Predictions of a model fitted to DFT for materials that may not exist:

compound; symmetry; case; functional; remark; result
orthorhombic La₃AgSiS₇; Aem2, orthorhombic; Mg-on-La substitution, at the defect's most favorable μ limit; ML-r2SCAN with HSE06 band edges; further charges may be stable; energy of defect formation with the Fermi level at the gap centre 0.9 eV
Nb2Al6Tl2S15; R-3; -; ML-r2SCAN; -; effective mass of holes 1.6 m0
Sr5Al2Sb6; Pbam; (110) surface; ML-r2SCAN+rVV10; -; specific surface energy 0.7 J m-2
single-layer BiOBr/1T-TaSe₂; -; -; ML-r2SCAN+rVV10; -; Wad (unrelaxed) 0.2 J m-2
melt-quenched amorphous CoFeP (atomic ratio Co:Fe:P = 57:21:22); -; -; ML-r2SCAN; a learned potential made the glass; density ρ 7.8 g/cm3
orthorhombic TaNb₂Tl₉Te₄S₈; Fdd2, orthorhombic; -; ML-r2SCAN+rVV10; -; effective mass of electrons 1.6 m0
tetragonal Cs₂PbSi; I4₁/a, tetragonal; -; ML-r2SCAN; -; electronic part of the relative permittivity at the r²SCAN level 7.6
KBSi9N3F5; P21/c; -; ML-r2SCAN; -; effective mass of electrons 0.7 m0
I-42d CuGaSe2(110) on I-42d CuInS2(101); -; -; ML-r2SCAN+rVV10; this method failed a lab check; work of separation 0.8 J m-2
monoclinic Ba₃Rh₂Zn; P2₁/c, monoclinic; (10-2) slab; ML-r2SCAN; -; specific surface energy 0.4 J m-2
Rb4SnAs2F14; P-1; -; ML-HSE06; -; estimated band gap 6.2 eV
monoclinic SrGa₂O₄; P2₁/c, monoclinic; Mn-on-Ga substitution, at the defect's most favorable μ limit; ML-r2SCAN with HSE06 band edges; further charges may be stable; energy of defect formation with the Fermi level at the gap centre 0.7 eV